formula  symmetry  theory  Im ε_inter at ħω = 1.25 eV
Al2Ni4Pd3Pt4Rh  P4/m  ML-r2SCAN  43.9
ZnNi2S4  Fd-3m  ML-r2SCAN  13.3